These calculated values have been blurred a little, so none is exact.

If you need the migration barrier within the (0 0 1) plane for migration of the Br interstitial in wurtzite BeO (#186, charge state +1), approximate HSE06 gives about 2.4 eV.
The approximate HSE06 number for the pairing energy (neutral pair from neutral constituents, energy released on pairing) of Sr on La's site next to interstitial H in hexagonal La2O3 (P-3m1) is 4.74 eV.
In this work, the barrier to long-range migration in three dimensions for vacancy-assisted diffusion of substitutional Ge on Ir sites in fcc Ir (#225) at the approximate r2SCAN level is about 1.89 eV.
The predicted pairing energy (neutral pair from neutral constituents, energy released on pairing) for Au on Si's site next to interstitial O in diamond cubic Si (Fd-3m), using approximate HSE06, is 0.69 eV.
In this work, the interfacial work of separation for Fm-3m TaN(100) on P6/mmm YSi2(10-10) at the approximate r²SCAN+rVV10 level is about 1.63 J m-2.
In approximate r2SCAN, the (-3/-4) defect level above the top of the valence band associated with a B-for-Be substitution next to a F-for-O substitution (B_Be–F_O) in wurtzite BeO (remark: B_Be–F_O(-3) can rearrange into a lower defect; B_Be–F_O(-4) can rearrange into a lower defect; B_Be–F_O(-4) may not be converged; B_Be–F_O can rearrange into a lower defect) is about 7.95 eV.
For the energy at the top of the highest solute-atom jump of vacancy-assisted diffusion of substitutional vanadium on Ti sites in rock salt TiC (#225) (remark: The search reached its limit of time before it had tried every likely hop, so a lower path is likelier than usual; The C atoms round a vacancy of Ti can bond to each other in many ways, of which a search meets only some), approximate r2SCAN yields 5.2 eV.
